Surrogate-model predictions for possibly hypothetical materials.

At the ML-r2SCAN with HSE06 band edges level, an Al dopant on a B site (Al_B) in Ca3B2N4 [Pnnm] (defect formation energy minimized over growth conditions) (remark: further charges may be stable) shows an E_form (E_F at midgap) of 1.91 eV.
At the ML-HSE06 with spin–orbit coupling level, Si0.125Ge0.875/Si0.65625Ge0.34375 on Si(110) (remark: this method failed a lab check) shows a valence-band offset (first layer minus the second layer) of 0.57 eV.